Na2TlNbSe4 (Fmm2), thallium-on-sodium antisite by ML-r2SCAN with HSE06 band edges (remark: further charges may be stable) => charge-state transition level (0/-1) referenced to the VBM 2.0 eV
IrPtZn2 (P4/mmm) by ML-DFT (r2SCAN) => predicted band-gap energy 0.0 eV
dizirconium silicide/gallium phosphide (110) stack by ML-r2SCAN with HSE06 band edges (remark: this method failed a lab check) => Schottky barrier height for electrons 1.1 eV
ordered Mn2Te0.5S0.5C (P-1) by ML-DFT (r2SCAN) => ρ(300 K) 109 μΩ·cm
baryte (barium sulfate), nitrogen substituting for oxygen, under the most favorable growth conditions for the defect by ML-r2SCAN with HSE06 band edges (remark: further charges may be stable) => ΔH_f (E_F = E_VBM + E_g/2) 2.4 eV
Gd2Y2Zn8S3O19 (P3m1) by ML-DFT (r2SCAN) => ε_inf 4.1
SrMgO2 (Pmmn) by ML-hybrid DFT (HSE06) => ε_inf 3.2
Ca2Zr6Zn18Ag3 (Pbam) by ML-DFT (r2SCAN) => predicted band-gap energy 0.0 eV